Please note that all values here are machine-learned estimates of the indicated method's results, not actual calculations or measurements. Some random noise has been added.

Going by estimated HSE06, the complex binding energy (neutral defects, isolated defects minus complex) for a Hf_Si-Zn_i pair in quartz (SiO2) (P3221) should be 1.6 eV.
We consider the Br_{S}-Zn_{W} associate in tungstenite (tungsten(IV) sulfide) (No. 194), for which the estimated HSE06 binding energy (positive if they attract) (between neutral defects) is 1.9 eV.
[estimated HSE06] The binding energy (positive if they attract) (between neutral defects) for the complex formed by W on the Ga site and Mn at an interstitial site in monoclinic InGaZnO4 (IGZO) (P2/m, monoclinic, an ordered alloy) is about 0.38 eV.
For reference, the estimated HSE06 binding energy E_b for neutral defects (positive if bound) for a vacancy of O next to interstitial Ag in hexagonal La2O3 (P-3m1) is 3.18 eV.
The short answer is that the estimated HSE06 pairing energy (neutral pair from neutral constituents, positive means attraction) for vanadium on the gallium site next to an interstitial silver atom in GaAs is 0.7 eV.
If estimated HSE06 is used for an O vacancy defect adjacent to Zn substituting for Ge in α-quartz GeO2 (P3121, no. 152), the resulting binding energy E_b (neutral defects, positive if bound) is about 4.7 eV.
For Te on As's site next to vanadium on Ga's site in zinc-blende GaAs (F-43m), the estimated HSE06 binding energy (positive if they attract) (between neutral defects) is 0.28 eV.
Turning to substitutional zirconium complexed with boron at an interstitial site (Zr(C)–B(i)) in diamond (carbon), the estimated HSE06 pair binding energy (neutral defects, positive if bound) amounts to 2.2 eV.
Q: What is the estimated HSE06 binding energy of the complex (isolated defects minus complex) for neutral defects for Se on O's site next to interstitial Ta in monoclinic HfO2 (P21/c)? A: 0.6 eV.
With exchange and correlation described by estimated HSE06, the binding energy (cost of moving the two defects far apart, all species neutral) for 1L MoSe2 containing Si on the Se sublattice and an added Ni atom on top of the layer as nearest neighbours is 1.9 eV.
The estimated HSE06 functional places the association energy for neutral defects (isolated defects minus complex) for the Zn–Pt complex (Zn_Ga–Ptᵢ) in cubic GaAs at about 1.6 eV.
Going by estimated HSE06, the pair binding energy (neutral pair from neutral constituents, positive if bound) for interstitial Sc next to interstitial Zr in anatase TiO2 (I41/amd) should be -0.6 eV.
[estimated HSE06] The pairing energy (positive if bound) for neutral defects for the complex formed by Zr at an interstitial site and Ni at an interstitial site in ZnO is 1.2 eV.
Modelling a vacant Ce site paired with a Nb-on-Ce substitution in ceria (CeO2) with estimated HSE06, one finds that the association energy for neutral pair from neutral constituents (energy released on pairing) is 1.83 eV.
Estimated Eb (isolated defects minus complex) for neutral pair from neutral constituents for an As-on-O substitution paired with a Sc-on-Al substitution (As_O–Sc_Al) in θ-Al2O3 (C2/m, no. 12) (estimated HSE06): -0.5 eV.
The estimated HSE06 value of the binding energy (neutral pair relative to its separate neutral parts, positive if bound) for substitutional H on the Se site and a vacancy on the Se sublattice in adjacent positions in the 1L MoSe2 lattice is 0.94 eV.
We consider the centre in 1L WSe2 resulting from the capture of an added Cu atom on top of the layer by a vacant W site, for which the estimated HSE06 pair binding strength (energy by which the neutral pair lies below its separate neutral constituents) is 3.6 eV.
